Predictions of a model fitted to DFT for possibly hypothetical materials (not calculations).

ML-r2SCAN run on SrPdBr4 (space group I4/mcm), neutral bromine vacancy defect, Br-rich chemical potentials finished: energy of formation = 2.11 eV
ML-r2SCAN run on Sr2Ni5Zn12 (space group R-3m), neutral Zn vacancy, Zn-rich finished: energy of formation = 0.97 eV
ML-r2SCAN run on La2Rh3Si5 (space group I-4c2), neutral silicon vacancy defect, Si-rich chemical potentials finished: energy of formation = 1.56 eV
ML-r2SCAN run on ordered Mg0.25Hg0.75 (space group P6_3/mmc), neutral mercury vacancy defect, Hg-rich chemical potentials finished: energy of formation = 0.17 eV
ML-r2SCAN run on CdGeO3 (space group Pm-3m), neutral O vacancy, O-rich finished: energy of formation = 3.45 eV
ML-r2SCAN+rVV10 run on Mg6MnS8 (space group Fm-3m), neutral sulfur vacancy defect, S-rich chemical potentials finished: energy of formation = 1.99 eV
ML-r2SCAN run on Cu6Ni5Pt10W3 (space group R-3m), neutral copper vacancy defect, Cu-rich chemical potentials finished: energy of formation = 1.10 eV
ML-r2SCAN run on Pd3NiN (space group Pm-3m), neutral nitrogen vacancy defect, N-rich chemical potentials finished: energy of formation = -0.05 eV
ML-r2SCAN run on Zr2O(AsO4)2 (space group Cmce), neutral Zr vacancy, Zr-rich finished: energy of formation = 16.13 eV
ML-r2SCAN run on AlPO4 (aluminum phosphate) (space group I-43m), neutral oxygen vacancy defect, O-rich chemical potentials finished: energy of formation = 5.05 eV
ML-r2SCAN run on Ca2Pd9Zn3 (space group C222), neutral Zn vacancy, Zn-rich finished: energy of formation = 2.22 eV
ML-r2SCAN run on Rh19Al17Si25 (space group I-4m2), neutral Rh vacancy, Rh-rich finished: energy of formation = 0.61 eV
ML-HSE06 run on RhNb3O10 (space group Pm), neutral oxygen vacancy defect, O-rich chemical potentials finished: energy of formation = 0.79 eV
ML-r2SCAN run on Zr3GaC2 (space group P6_3/mmc), neutral gallium vacancy defect, Ga-rich chemical potentials finished: energy of formation = 2.52 eV
ML-r2SCAN run on V3Zn3N (space group Fd-3m), neutral nitrogen vacancy defect, N-rich chemical potentials finished: energy of formation = 3.88 eV
ML-r2SCAN run on Er2CoSi2 (space group C2/m), neutral silicon vacancy defect, Si-rich chemical potentials finished: energy of formation = 3.12 eV
ML-HSE06 run on Mn2O3 (space group P21/c), neutral O vacancy, O-rich finished: energy of formation = 3.23 eV
ML-r2SCAN run on bcc copper, neutral copper vacancy, Cu-rich chemical potentials finished: energy of formation = 1.08 eV
ML-r2SCAN+rVV10 run on ordered Cd0.875Mg0.125Te (space group F-43m), neutral cadmium vacancy defect, Cd-rich chemical potentials finished: energy of formation = 2.90 eV
ML-r2SCAN run on ScAl3O6 (space group R3), neutral oxygen vacancy defect, O-rich chemical potentials finished: energy of formation = 7.14 eV
ML-r2SCAN run on Li3Y3Tl3SbSe10 (space group P-1), neutral selenium vacancy defect, Se-rich chemical potentials finished: energy of formation = 1.18 eV
ML-r2SCAN+rVV10 run on Ba4P2Se (space group Fd-3m), neutral selenium vacancy defect, Se-rich chemical potentials finished: energy of formation = 4.69 eV
ML-r2SCAN+rVV10 run on In2AlN3 (space group Cmc2_1), neutral nitrogen vacancy defect, N-rich chemical potentials finished: energy of formation = 2.02 eV
ML-r2SCAN+rVV10 run on SrSb3 (space group C2/m), neutral Sr vacancy, Sr-rich finished: energy of formation = 3.37 eV